Surrogate-model predictions

According to estimated r²SCAN+rVV10, Ni(100) covered by Ag3Sn(001) has a work of interfacial separation of 3.05 J/m^2.
At the estimated r²SCAN+rVV10 level, LaScO3(001) covered by Bi2O2Se(103) shows a work of interfacial separation of 1.15 J/m^2.